compound & symmetry & functional & estimated minimum vertical gap between the valence and conduction bands [eV] \\
\hline
Tl$_3$Y$_2$BiS$_6$ & C2/m & ML-hybrid DFT (HSE06) & 2.28 \\
Mg$_6$In$_6$Te$_2$Se$_{19}$ & Pmn2$_1$ & ML-rev-vdW-DF2 & 1.04 \\
LaRhF$_6$ & R$\bar{3}$ & ML-hybrid DFT (HSE06) & 4.56 \\
C$_6$H$_{16}$GeI$_2$As$_2$ & C2/c & ML-hybrid DFT (HSE06) & 3.45 \\
RuOsTe4 & P2/m & ML-DFT (r2SCAN) & 0.99 \\
Ag$_4$AlF$_7$ & P2$_1$ & ML-hybrid DFT (HSE06) & 2.48 \\
C$_{22}$H$_{10}$N$_8$AlS$_8$ & P$\bar{1}$ & ML-hybrid DFT (HSE06) & 0.94 \\
NaRaAmWO$_6$ & F$\bar{4}$3m & ML-hybrid DFT (HSE06) & 2.43 \\